Compound & Method & Remark & Electron barrier [eV] \\
\hline
MoP/In2AsP (001) Schottky contact & ML-r2SCAN with HSE06 band edges & this method failed a lab check & 0.00 \\